Estimated by a model fitted to DFT

surrogate r2SCAN+rVV10 gives a film of SrS2(112) (I4/mcm) on FeSe2(101) (Pnnm) an ideal work of separation of 0.7 J/m2. surrogate r2SCAN+rVV10 predicts that a film of Pt3Te4(0001) (R-3m) on Ni3Se2(10-11) (R32) has an ideal work of separation of 0.7 J/m2. surrogate r2SCAN+rVV10 predicts that Fm-3m ZrO2(110) on Pnma P2O5(100) has an ideal work of separation of 0.5 J/m2. surrogate r2SCAN+rVV10 predicts that Cmc21 Sr2Nb2O7(010) on Pnma SrHfO3(010) has an ideal work of separation of 1.3 J/m2.